These calculated values have been blurred a little, so none is exact.

Approximate PBE0 predicts the transition level above valence band (0/-1) for Zn on Al's site next to Zn on Al's site in wurtzite AlN (P63mc) to be 1.23 eV.
Based on approximate PBE0, the transition level above valence band (0/-1) for the P-Mg pair (P_Si–Mg_Si) in quartz (SiO2) (P3_221, no. 154) is estimated at about 2.6 eV.
Within approximate HSE06, the transition level above valence band (0/-3) for the Mg-Al pair (Mg_Ti–Al_Ti) in anatase TiO2 (remark: the host may rearrange around Al_Ti–Mg_Ti(0)) comes to 1.73 eV.
For a Zn substitutional on In (Zn_In) in bixbyite In2O3 (remark: the host may rearrange around Zn_In(+1)), approximate PBE0 gives the transition level above valence band (+1/0) as about 1.06 eV.
The approximate r²SCAN transition level above valence band (0/-1) for Sc on Mg's site next to interstitial H in MgO (Fm-3m) (remark: at or just beyond a band edge in HSE06) is 6.14 eV.
The predicted transition level above valence band (+5/+3) for N on O's site next to Ta on Hf's site in monoclinic HfO2 (P21/c) (remark: the host may rearrange around N_O–Ta_Hf(+5)), using approximate HSE06, is 1.02 eV.
The approximate HSE06 result for the transition level above valence band (+1/-1) of the Zr-Al pair (Zr_La–Al_La) in hexagonal La2O3 is 4.74 eV.
Note on the As-As pair (As_C–As_C) in cubic C (Fd-3m, no. 227) (remark: As_C–As_C(0) has rearranged away from the named sites; the host may rearrange around As_C–As_C(0); As_C–As_C(0) may not be converged): transition level above valence band (+2/0) with approximate HSE06 is 2.69 eV.
Checked the approximate r²SCAN transition level above valence band (+5/+2) for the Zr-N pair (Zr_Ga–N_O) in monoclinic Ga2O3 (remark: N_O–Zr_Ga(+5) may not be converged; the host may rearrange around N_O–Zr_Ga(+5)) and got about -0.4 eV.
For a system consisting of the vacancy-Sb pair (V_O–Sb_Ge) in rutile GeO2 (P4_2/mnm, no. 136), the approximate r²SCAN transition level above valence band (+3/+1) is about 0.2 eV.
The table lists the approximate r²SCAN transition level above valence band (+3/+2) for Cu at an interstitial site (Cu_i) in m-HfO2 as about 0.70 eV.
